According to ML-HSE06, BaNd2S4 (space group No. 122) (remark: 4f levels left out) has an estimated band gap Eg of 2.94 eV.

According to ML-HSE06, Ca3C16I2 (space group No. 166) has an estimated band gap Eg of 0.00 eV.

According to ML-HSE06, AlGa7Te4Se14S2 (space group No. 2) has an estimated band gap Eg of 1.86 eV.

According to ML-DD-r2SCANH, PtHfS4 (space group No. 166) has an estimated band gap Eg of 1.73 eV.

According to ML-DD-RSH-CAM with spin-orbit coupling, spinel ZnSc2O4 has an estimated band gap Eg of 6.34 eV.

At the ML-HSE06 level, Mg2Al6Ni2Sb (space group No. 35) shows an estimated band gap Eg of 0.00 eV.

At the ML-HSE06 level, Zn3Y2Si3O12 (space group No. 230) shows an estimated band gap Eg of 5.22 eV.

According to ML-HSE06, LiAgCo2F8 (space group No. 63) has an estimated band gap Eg of 1.53 eV.

At the ML-HSE06 level, Ba2YGaS5 (space group I212121) shows an estimated band gap Eg of 2.74 eV.

At the ML-HSE06 level, Zn30H15IN9 (space group No. 20) shows an estimated band gap Eg of 0.00 eV.

At the ML-HSE06 level, CH3CdO7S (space group P41) shows an estimated band gap Eg of 5.90 eV.

At the ML-GW (G0W0@HSE06) level, Ca2VFe2AsO10 (space group No. 2) shows an estimated band gap Eg of 4.16 eV.

At the ML-HSE06 level, KLiPbO3 (space group No. 11) shows an estimated band gap Eg of 2.68 eV.

According to ML-HSE06, Zn8RuTa15O48 (space group No. 149) has an estimated band gap Eg of 2.92 eV.

According to ML-HSE06, ThHfAs2Te (space group Pmmm) has an estimated band gap Eg of 0.00 eV.

At the ML-GW (G0W0@r2SCAN) level, CdAl2O4 (space group No. 62) shows an estimated band gap Eg of 5.31 eV.